{"compound": "Na7In7TeRuS15", "space_group": "P1", "method": "ML-G0W0 with spin-orbit coupling", "predicted band gap [eV]": 1.9}
{"compound": "Ba7MgTa32O88 (barium magnesium tantalum oxide)", "space_group": "P312", "method": "ML-HSE", "predicted band gap [eV]": 5.0}
{"compound": "SiO4Te", "space_group": "Pmc2_1", "method": "ML-DD-r2SCANH with spin-orbit coupling", "predicted band gap [eV]": 6.1}
{"compound": "Zn2SiO4", "space_group": "Pm-3m", "method": "ML-G0W0 with spin-orbit coupling", "predicted band gap [eV]": 5.0}
{"compound": "Sr2ZnWO6", "space_group": "Fm-3m", "method": "ML-HSE", "predicted band gap [eV]": 4.5}
{"compound": "ScCsP2TeS6", "space_group": "C2", "method": "ML-HSE", "predicted band gap [eV]": 2.6}
{"compound": "Cu2BAlS4", "space_group": "Cmc21", "method": "ML-HSE06+D3", "predicted band gap [eV]": 3.0}
{"compound": "Ag2ScBTe2S2", "space_group": "Pbam", "method": "ML-HSE", "predicted band gap [eV]": 1.4}